Estimates, from a fitted model

# ML-estimated bandgap [eV]; ML-estimated formation enthalpy per atom [eV/atom]; ML-estimated thermal conductivity [W/(m K)]
Sr₂MoTeO₆ [No. 148] | 2.5 -2.38 1.44
K₀.₆AuN₀.₄ | 1.5 -0.11 1.77
Zn₂Br₀.₁₂NCl₀.₈₈ [No. 33] | 3.2 -0.75 3.80
CaNbAsO2 | 0.8 -2.34 2.79
W₀.₁Mo₀.₉O₃ | 2.8 -1.96 4.35
BaLu₀.₄Nd₁.₆O₄ | 4.7 -3.53 1.55
YAl₂FO₄ | 7.2 -3.73 5.8
Rb₂Sn(PSe₃)₂ | 2.0 -0.64 0.62
Pb₂Sn₄O₉F₂ | 3.4 -1.91 3.50
ZrI₀.₀₅₇₄Br₂.₈₁₂₆ | 0.9 -1.61 1.05
CoSb₂(H₄S₃)₆ | 2.5 -0.26 1.30
Cs₂FeCd₂S₄ | 2.1 -1.03 0.97
KNb3(BiO3)4 | 3.0 -2.09 1.21
RbY(MoO3)2 | 0.9 -2.52 5.3
Mg₂CdS₅ | 2.8 -1.06 1.98
Hg0.75Cu0.25I2 [P42/nmc] | 1.9 -0.34 0.63